# Properties predicted by machine learning for possibly hypothetical materials

Formula	Space group	Case	Functional	Remark	Result
CoAl(110) on NaTaO3(001) (orthorhombic perovskite structure)	-	-	ML-r²SCAN+rVV10	this method failed a lab check	work of separation (WoS) 1.19 J m-2
CaCu₃Ga₂Sb₂O₁₂	Pn-3, #201	absolute temperature 300 K	ML-r2SCAN	-	isotopically pure lattice thermal conductivity 9.5 W/mK
Sc-Ni-Au compound Sc₂NiAu₃	P4mm, #99	(001) slab	ML-r2SCAN	-	surface energy 1.60 J m-2
Hf	P6₃/mmc, #194	Ge in dilute solid solution	ML-r2SCAN	-	solution energy E_sol (elemental solute reference) -0.63 eV
interface between Al₃Sc(111) and corundum-type Al₂O₃(11−20)	-	-	ML-r²SCAN+rVV10	this method failed a lab check	work of separation (WoS) 1.31 J m-2
strontium neodymium rhodium oxide Sr₃NdRhO₆	R-3c, #167	-	ML-r2SCAN	-	electronic part of the relative permittivity (ε_el) 4.53
RbNbSeS	P63mc	Rb vacancy	ML-DD-RSH-CAM	further charges may be stable	charge-state transition level (0/+) referenced to the VBM 0.01 eV
TiGa₃SbPt₁₃Rh	P4/mmm, #123	-	ML-r2SCAN	-	free-carrier plasma frequency 2.49 eV
ZnV₂(SbO₄)₂(OH)₂	P2₁/c, #14	-	ML-HSE06, on the structure from r²SCAN+U	-	high-frequency dielectric constant (HSE06) 4.05
gallium vanadium oxide GaVO₄	Immm, #71	-	ML-HSE06	-	electronic part of the relative permittivity (ε_el) 4.14
Zr2Fe	I4/mmm	(101) surface	ML-r2SCAN	-	E_vac − E_F 3.43 eV
h-BN monolayer contacted by ZrSiS	-	-	ML-r²SCAN+rVV10 with HSE06 band edges	this method failed a lab check	n-SBH 3.70 eV